Estimated by a model fitted to DFT

At the ML-estimated HSE level, a defect pair of a substitutional As impurity at the O site and a substitutional P impurity at the Hf site in monoclinic HfO2 (space group P21/c, monoclinic) (remark: shallow levels aren't counted) shows a transition level above valence band (-2/-4) of 5.38 eV.
At the estimated HSE level, C on Ga's site next to interstitial Li in zinc-blende GaAs (space group F-43m) (remark: shallow levels aren't counted) shows a transition level above valence band (+2/0) of 0.79 eV.